# Properties predicted by machine learning for materials that may not exist (not simulated directly)

Ti<sub>2</sub>SiGe<sub>4</sub>Pt<sub>4</sub> in R-3 was studied in ML-r²SCAN, where its effective mass of holes in the c direction equals 1.14 m_0.
Within ML-r²SCAN, Zr<sub>2</sub>GeO<sub>6</sub> in Pbcn is found to have an effective mass of holes in the c direction of 3.7 m_0.
rubidium iron cobalt oxide (Rb<sub>9</sub>FeCo<sub>2</sub>O<sub>12</sub>) in P-1 was studied in ML-r2SCAN+U, where its effective mass of holes in the c direction equals 20.9 m_0.
SmBi<sub>2</sub>O<sub>4</sub>Br in P4/mmm was studied in ML-r²SCAN, where its effective mass of holes in the c direction equals 1.09 m_0.